formula; symmetry; functional; volume [Å³/atom]
MnSn6Ga; P4/mmm; ML-DFT-r2SCAN; 25
GeO4RbSc; #12; ML-DFT-HSE06; 15